In place of calculations or measurements, all entries below give a machine-learned model's estimate of what the named method would yield. Some random noise has been added.

Using ML-r²SCAN+rVV10, we find that the relaxed work of separation for copper(111) in contact with SrO-terminated cubic perovskite-type strontium titanate (001) across an interface containing Cr at an areal density of 9.2 nm^-2 (remark: this method failed a lab check: a work of adhesion's change between two substrates) is 1.7 J/m2.
Q: What is the ML-HSE06 Eb (neutral defects, positive if bound) for Co at the Ce position complexed with a Na interstitial defect in ceria (ceric oxide) (#225)? A: 2.6 eV.
When diamond cubic Si (Fd-3m) containing an extra Ru atom between lattice sites attached to the Se3V cluster is treated with ML-HSE06, the interstitial binding energy (relative to the existing neutral cluster and a distant neutral interstitial, positive if bound) is 1.3 eV.
The ML-HSE06 result for the binding energy (positive if they attract) (between neutral defects) of Pd on Ge's site next to Ru on Si's site in zinc-blende SiGe (F-43m, an ordered alloy) is 0.26 eV.
The ML-r2SCAN data give the relaxed separation energy per unit area for a film of ruthenium aluminide (110) on indium oxide (110) (bixbyite type) with 4.1 atoms/nm² of B at the interface (remark: not checked against measurements) as about 2.45 J/m2.
Q: What is the ML-r2SCAN interfacial segregation energy (energy at the preferred interface site, taking the semiconductor interior as zero) for As substituting for Si placed at the lanthanum monogermanide-on-SiGe(001) interface (remark: an idealized interface)? A: about -0.7 eV.
ML-HSE06 | Fe(Ge)-B(Ge) in diamond-cubic germanium (No. 227) | binding energy (positive if they attract) (between neutral defects) | about 0.1 eV
Within the ML-HSE06 approximation, the binding energy E_b (isolated defects minus complex) for neutral pair from neutral constituents for interstitial N next to interstitial Nb in theta-Al2O3 (C2/m) takes the value 7.0 eV.
System: the complex formed by substitutional Ti on the Ga site and a Pt interstitial in GaSb-I; functional: ML-HSE06; E_bind (positive = bound) for neutral defects: about 1.1 eV.
Checked the ML-r²SCAN+rVV10 relaxed adhesion energy (work per area to split the interface, minimized over which surface keeps the impurity) for the interface between AgMg(110) and orthorhombic perovskite-type lanthanum scandate (100) containing F at 2/3 monolayer coverage (remark: this method failed a lab check: a work of adhesion's change between two substrates) and got about 1.24 J/m2.
In the ML-r2SCAN description of Cu3Au(111) on fluorite-type calcium fluoride (111) with 11.2 B atoms per square nanometre trapped beneath the film (remark: not checked against measurements), the film-substrate work of separation (including relaxation, with the impurity remaining on the surface where it is more stable) is about 0.2 J/m2.
Next is a substitutional As atom at the interface between Ca5Ge3 (relaxed from COD 1525750) and SiGe(110) (remark: an idealized interface), where ML-r2SCAN puts the bulk-to-interface transfer energy (dopant energy at the best interface site minus that in the semiconductor) at -2.7 eV.
The predicted association energy for neutral pair from neutral constituents (> 0 is attractive) for the (Zn_i + Se_Ge) complex in diamond-cubic Ge (Fd-3m), using ML-HSE06, is 1.4 eV.
As for the (Cl_{i}–Sb_{O}) defect complex in α-quartz GeO2, the complex binding energy (> 0 is attractive) for neutral defects with ML-HSE06 comes out at about 1.2 eV.
The ML-r2SCAN prediction for the minimum segregation energy (interface minus semiconductor interior, at the most favourable site) of an extra Ru atom between lattice sites at the boundary between silicon(110) and a film of Ni2Ga3 (remark: an idealized interface) is -2.3 eV.
Density functional theory with ML-HSE06 puts the binding energy (positive if they attract) (between neutral defects) for Be on Mg's site next to interstitial Zr in MgO (Fm-3m) at about 4.02 eV.
